Calculated results with some random noise added

approximate HSE06 predicts that a complex of a Mg atom occupying a Hf site and a H atom at an interstitial site in Hf0.5Zr0.5O2 in hafnia's polar orthorhombic form, with Hf and Zr in alternate (001) planes (remark: the host may rearrange around Mg_Hf–H_i(+1)) has a depth of the +1/-1 level below the CBM of 4.15 eV.

approximate HSE06 gives the nearest-neighbour configuration of a vacancy left by a missing O atom and the H interstitial in α-quartz SiO2 (space group P3221) (remark: v_O–H_i(+3) is lower with its parts further apart; v_O–H_i(+3) may not be converged) a distance of the +3/+1 level below the conduction band of 6.43 eV.

approximate HSE06 predicts that the S_O-Sr_Hf pair in monoclinic HfO2 (remark: S_O–Sr_Hf(+4) may not be converged) has a transition level below conduction band (+4/+2) of 3.89 eV.